Machine-learning estimates for possibly hypothetical materials (not calculations):

| Crystal | Symmetry | Case | Theory | Remark | Result |
|---|---|---|---|---|---|
| SrAl2C2 | P-3m1 | at 300 K | ML-r2SCAN | - | κ<sub>ph</sub> 19.4 W m-1 K-1 |
| HfRh<sub>4</sub>B<sub>4</sub> | P4<sub>2</sub>/nmc, #137 | - | ML-r2SCAN | - | unscreened plasma energy (minimum over polarisation directions) 3.30 eV |
| Au3HfTe4 | P-43m | - | ML-r2SCAN+rVV10 | - | Re(ε) at 633 nm 10.1 |
| SrAg<sub>4</sub>Li<sub>2</sub> | Cmmm, #65 | - | ML-r2SCAN | - | position of the lowest plasmon resonance 6.3 eV |
| Sr<sub>2</sub>GeAl<sub>3</sub> | Fmmm, #69 | - | ML-r2SCAN | - | visible light transmittance of a 10 nm film 27.2 % |
| Sc2Si2Se7 | C2/m | N on Se's site, in the growth that favours it most | ML-r2SCAN with HSE06 band edges | further charges may be stable | defect formation energy ΔH<sub>D</sub>,q (q = -1, E<sub>F</sub> = E<sub>V</sub>) 2.68 eV |
| cadmium selenite | P2<sub>1</sub>/m, #11 | - | ML-HSE06 | - | clamped-ion polarisability 7.6 Å³ per formula unit |
| Ca3LaAs3 | P213 | - | ML-r2SCAN+rVV10 | - | C11 109 GPa |